Estimated by a model fitted to DFT

1. Pd2Si(10-10) (P-62m)/Ni(100) (Fm-3m) interface: ML-r2SCAN+rVV10 work of separation (WoS) 4 J/m²
2. MoTe2(0001) (P6_3/mmc)/La4O4Se3(110) (Amm2) interface: ML-r2SCAN+rVV10 work of separation (WoS) 0.41 J/m²
3. B2O3(01−11) (trigonal boria structure) covered by Sn(100): ML-r2SCAN+rVV10 (remark: this method failed a lab check: a work of adhesion's change between two substrates) interfacial cleavage energy 0.25 J/m²
4. AlGaAs2(112) (P-4m2) [zincblende (110)]/Bi2TeO5(100) (Aem2) interface: ML-r2SCAN+rVV10 work of separation (WoS) 0.59 J/m²
5. TaB2(10-11) (P6/mmm)/TiAl(001) (P4/mmm) interface: ML-r2SCAN+rVV10 work of separation (WoS) 4.77 J/m²
6. Fe(110) (Im-3m)/CaTi2O4(010) (Cmcm) interface: ML-r2SCAN+rVV10 work of separation (WoS) 2.86 J/m²
7. GaSe(0001) (P6_3/mmc)/Bi2O2Se(112) (I4/mmm) interface: ML-r2SCAN+rVV10 work of separation (WoS) 0.32 J/m²
8. Pb(100) (Fm-3m)/YAlO3(100) (Pnma) interface: ML-r2SCAN+rVV10 (remark: this method failed a lab check: work of separation) work of separation (WoS) 0.62 J/m²
9. GaF3(0001) (R-3c)/Se(10-10) (P3_121) interface: ML-r2SCAN+rVV10 work of separation (WoS) 0.37 J/m²
10. Ti-terminated Ti2AlC(0001) (211 MAX structure) covered by K(110): ML-r2SCAN+rVV10 (remark: this method has passed no lab check, and failed one on pairs that react) interfacial cleavage energy 0.92 J/m²
11. Bi2Ir2O7(100) (Fd-3m)/RbI(100) (Fm-3m) interface: ML-r2SCAN+rVV10 (remark: this method failed a lab check: work of separation) work of separation (WoS) 0.44 J/m²
12. YNi2(110) (Fd-3m)/CaZnF4(001) (I4_1/a) interface: ML-r2SCAN+rVV10 (remark: this method failed a lab check: work of separation) work of separation (WoS) 1.88 J/m²
13. In(001) (I4/mmm)/BaH2(001) (Pnma) interface: ML-r2SCAN+rVV10 (remark: this method failed a lab check: work of separation) work of separation (WoS) 0.7 J/m²
14. Ru2Si(010) (Pnma)/GeTe(11-20) (R3m) interface: ML-r2SCAN+rVV10 (remark: this method failed a lab check: work of separation) work of separation (WoS) 2.45 J/m²
15. CuAu(101) on AlPO4(10−12) (berlinite structure): ML-r2SCAN+rVV10 (remark: this method failed a lab check: a work of adhesion's change between two substrates) interfacial cleavage energy 0.58 J/m²
16. Rh(100) (Fm-3m)/Ti2N(111) (P4_2/mnm) interface: ML-r2SCAN+rVV10 work of separation (WoS) 5.47 J/m²
17. F-43m NiMnSb(110) on Im-3m W(110): ML-r2SCAN+rVV10 work of separation (WoS) 3.72 J/m²
18. NbP(101) (I4_1md)/GeSe(100) (Pnma) interface: ML-r2SCAN+rVV10 (remark: this method failed a lab check: work of separation) work of separation (WoS) 1.31 J/m²
19. NaCl(001) (rock salt structure) covered by Ir(111): ML-r2SCAN+rVV10 (remark: this method failed a lab check: a work of adhesion's change between two substrates) interfacial cleavage energy 0.49 J/m²
20. AlGaN2(100) (Pmc2_1) [wurtzite (11-20)]/AlSb(110) (F-43m) interface: ML-r2SCAN+rVV10 work of separation (WoS) 1.01 J/m²
21. P63/mcm Zr5Al3C(10-10) on Cmcm SnSe(010): ML-r2SCAN+rVV10 (remark: this method failed a lab check: work of separation) work of separation (WoS) 1.47 J/m²
22. Pmn21 Te2SO7(010) on P4/nmm BiOBr(001): ML-r2SCAN+rVV10 work of separation (WoS) 0.12 J/m²
23. P-43m Cu3TaSe4(100) on Pnma LaBO3(100): ML-r2SCAN+rVV10 work of separation (WoS) 0.71 J/m²
24. MgB2(10-10) (P6/mmm)/Nb5B6(010) (Cmmm) interface: ML-r2SCAN+rVV10 work of separation (WoS) 5.38 J/m²
25. TaSi2(10-10) (P6_422)/Nb3Te(110) (Pm-3n) interface: ML-r2SCAN+rVV10 work of separation (WoS) 4.8 J/m²
26. PrSF(001) (P4/nmm)/Ca4Al6O13(100) (I-43m) interface: ML-r2SCAN+rVV10 work of separation (WoS) 0.86 J/m²
27. ZnCl2(100) (Pna2_1)/CaUO4(01-12) (R-3m) interface: ML-r2SCAN+rVV10 work of separation (WoS) 0.84 J/m²
28. MgAg(111) (Pm-3m)/ThN(111) (Fm-3m) interface: ML-r2SCAN+rVV10 work of separation (WoS) 2.16 J/m²
29. YB2(10-11) (P6/mmm)/NdPt2(111) (Fd-3m) interface: ML-r2SCAN+rVV10 work of separation (WoS) 3.07 J/m²
30. Mo5Si3(101) (W5Si3 structure) covered by In(101): ML-r2SCAN+rVV10 (remark: this method has passed no lab check, and failed one on pairs that react) interfacial cleavage energy 2.32 J/m²
31. Ag(111) (Fm-3m)/YB12(100) (Fm-3m) interface: ML-r2SCAN+rVV10 work of separation (WoS) 1.86 J/m²
32. Li(110) on Li2SiO3(100) (lithium metasilicate structure): ML-r2SCAN+rVV10 (remark: this method failed a lab check: a work of adhesion's change between two substrates) interfacial cleavage energy 0.69 J/m²